Approximate values from a learned model:

tetragonal ScIr₄ [I4/m, no. 87]
functional: ML-GGA-PBEsol
electrical resistivity at 300 K: 42.2 μΩ cm

monoclinic Cu₄B₄TeSe₇ [P2, no. 3]
functional: ML-HSE
remark: without LO-TO splitting
highest phonon wavenumber at q = 0 (without LO–TO splitting): 658 cm⁻¹

Ca2Ta2GeO9 [P1]
functional: ML-r²SCAN
hole effective mass m_p*: 4.3 m_0

tetragonal Fe₂RhAl₂ [I4/mmm, no. 139]
functional: ML-r²SCAN
free-carrier plasma frequency: 4.45 eV